Surrogate-model predictions

{"formula": "bct indium (110) deposited on cementite-type Cr3C (001)", "xc": "ML-predicted r2SCAN+rVV10", "work of separation [J/m²]": 3.06}
{"formula": "rhombohedral Ba2PCl (10-14) deposited on cubic gallium phosphide (110)", "xc": "ML-predicted r2SCAN+rVV10", "work of separation [J/m²]": 0.78}
{"formula": "rhombohedral diyttrium carbide (0001) deposited on tetragonal Hf3Te2 (001)", "xc": "ML-predicted r2SCAN+rVV10", "work of separation [J/m²]": 1.55}
{"formula": "face-centered cubic silver (111) deposited on ε-GaSe (0001)", "xc": "ML-predicted r2SCAN+rVV10", "remark": "this method failed a lab check: work of separation", "work of separation [J/m²]": 0.53}